- amorphous Ti–La–Pb–O (18.6 at.% Ti, 10.6 at.% La, 8.7 at.% Pb and 62 at.% O): ML-r2SCAN+rVV10 (remark: a learned potential made the glass) density (d) 5.90 g/cm³
- amorphous Ca63Zr26Co11: ML-r2SCAN (remark: a learned potential made the glass) density (d) 2.61 g/cm³
- amorphous Zr–Al–Ta–O (16 at.% Zr, 10.9 at.% Al, 7.1 at.% Ta and 66 at.% O): ML-r2SCAN+rVV10 (remark: a learned potential made the glass) density (d) 5.59 g/cm³
- amorphous GeAsSe (atomic ratio Ge:As:Se = 43:20:37): ML-r2SCAN+rVV10 (remark: a learned potential made the glass) density (d) 4.80 g/cm³